Estimates from a network trained on simulations

Calculations on the (010) surface plane of Lu$_3$Bi$_2$O$_5$Br$_5$ in P2$_1$/m, #11 with ML-DFT (r2SCAN) yield an ionization potential of 7.28 eV. With ML-DFT (r2SCAN), we obtain for Ba$_2$NiCaO$_6$ in Fm$\bar{3}$m, #225 a shear modulus of 62 GPa. Calculations on amorphous SiO2/HfO2 with an oxide layer of 75% Al and 25% Li with ML-DFT (r2SCAN) (remark: a learned potential made the glass; this method failed a lab check; the HfO2 is largely crystalline) yield a threshold shift of -0.293 V. Calculations on the (101) surface of MgScAlO4 in Imma with ML-DFT (r2SCAN) yield a surface energy of 1.75 J/m². Calculations on CuCa2GaS4 in I-42m with ML-r2SCAN+rVV10 yield a mean lattice thermal conductivity with one isotope of each element at 300 K by the Boltzmann equation in r2SCAN of 1.56 W/(m K). With ML-hybrid DFT (HSE06), we obtain for Ba$_2$SeO$_5$ in Pnma, #62 an electronic permittivity of 3.44. Calculations on the Pb$_{Ir}$ defect in PbIr$_4$S$_8$ in C2, #5 with ML-DD-RSH-CAM (remark: further charges may be stable) yield a transition level above valence band (+1/0) of 0.27 eV. With ML-DFT (r2SCAN), we obtain for the (10-10) surface of TaGa2B2 in P63/mmc a work function of 4.18 eV. With ML-DFT (r2SCAN), we obtain for a-Se-Sc-As (27 at.% Sc and 15 at.% As, balance Se) (remark: a learned potential made the glass) a static dielectric constant of 17.2. Calculations on C$_{18}$H$_{10}$Cl$_2$O$_2$S$_2$ in P1, #1 with ML-r2SCAN+rVV10 yield a mean electron effective mass of 5.2 electron masses. With ML-hybrid DFT (HSE06), we obtain for Nb on La's site in LaOF in R-3m (remark: further charges may be stable) a transition level above valence band (+1/0) of 4.26 eV. Calculations on amorphous SiO2/HfO2 with an oxide layer of 75% Li and 25% Po with ML-DFT (r2SCAN) (remark: a learned potential made the glass; this method failed a lab check; the HfO2 is largely crystalline) yield a threshold shift of -1.076 V. Calculations on BiMnO$_4$ in I4$_1$/amd, #141 with ML-r2SCAN+rVV10 yield a formation energy of -1.42 eV per atom. With ML-DFT (r2SCAN), we obtain for La$_6$UO$_{12}$ in R$\bar{3}$, #148 a bulk modulus of 125 GPa. With ML-r2SCAN+U, we obtain for MgTa$_4$Fe$_3$Ni$_2$O$_{16}$ in P$\bar{1}$, #2 an estimated band gap of 2.45 eV. With ML-DFT (r2SCAN), we obtain for Y$_2$H$_4$Se in R$\bar{3}$m, #166 a static dielectric constant of 16.0. With ML-r2SCAN+rVV10 with HSE06 band edges, we obtain for the Mg$_{Cu}$ defect in Cu$_2$CdGeTe$_2$Se$_2$ in Fmm2, #42 (under the most favorable growth conditions for the defect) (remark: further charges may be stable) a formation energy with Fermi level in mid gap of 0.73 eV. Calculations on ordered Ba$_{0.25}$Sr$_{0.75}$MnO$_3$ in P$\bar{3}$m1, #164 with ML-hybrid DFT (HSE06) yield an estimated band gap of 2.83 eV. Calculations on C$_{19}$H$_{13}$BiO in P$\bar{1}$, #2 with ML-r2SCAN+rVV10 yield a hole mass of 6.3 m_e. Calculations on a-PCaON (22.4 at.% P, 15.5 at.% Ca, 43.5 at.% O and 18.6 at.% N) with ML-r2SCAN with HSE06's shift (remark: a learned potential made the glass; this method failed a lab check) yield an estimated Tauc gap of 5.72 eV. Calculations on Si$_3$N$_4$(10$\bar{1}$0) [P31c] grown on CaTe(100) [Fm$\bar{3}$m], fit 2 with ML-r2SCAN+rVV10 with HSE06 band edges yield a valence offset (film less substrate) of -2.05 eV. Calculations on BaPt$_2$Ga in R$\bar{3}$m, #166 with ML-DFT (r2SCAN) yield a formation energy of -0.87 eV per atom. Calculations on a SrHfO$_3$/KNbO$_3$ heterostructure, coherently strained to (001)-oriented Y$_{0.5}$Bi$_{0.5}$Ga$_{0.25}$Lu$_{0.75}$O$_3$ with an ML model of a dielectric-dependent hybrid with spin–orbit coupling (remark: this method failed a lab check) yield an electron barrier from the first layer into the second of -3.07 eV. Calculations on amorphous As12Si5Te83 with ML-r2SCAN+D3 (remark: a learned potential made the glass) yield an estimated gap without tail states of 0.93 eV. Calculations on In0.625Al0.375As/GaAs0.9375Sb0.0625 on In0.75Al0.25As(001) with ML-HSE06 with spin–orbit coupling (remark: this method failed a lab check) yield a hole barrier from the first layer into the second of -0.46 eV. With ML-r2SCAN+rVV10, we obtain for the (010) surface plane of Au$_2$O(MoO$_3$)$_2$ in Pcca, #54 a surface energy of 0.29 J/m². With ML-r2SCANh, we obtain for Ti$_{12}$Sn$_3$O$_{28}$(LaO$_4$) in C2, #5 an estimated band gap of 0.61 eV. Calculations on the (20-21) surface of Y6MnBi2 in P-62m with ML-DFT (r2SCAN) yield a surface energy of 0.96 J/m². Calculations on BaTiO$_3$(11$\bar{2}$0) [R3m] grown on YPtSb(110) [F$\bar{4}$3m], fit 3 with ML-r2SCAN+rVV10 with HSE06 band edges yield a valence offset (film less substrate) of -3.72 eV. With ML-HSE06 with spin–orbit coupling, we obtain for a Si$_{1-x}$Ge$_x$ (x = 0.78125)/Al$_{0.1875}$Ga$_{0.8125}$As$_{0.75}$P$_{0.25}$ heterostructure, coherently strained to (001)-oriented Si (remark: this method failed a lab check) an electron barrier from the first layer into the second of 0.16 eV. With ML-r2SCAN+rVV10, we obtain for the (110) surface plane of GeSrS$_3$ in P2$_1$/c, #14 (from the bulk band edges) an ionization potential of 5.86 eV. With ML-DFT (r2SCAN), we obtain for SiNaSn2Cl6 in R3 an electronic permittivity of 3.53.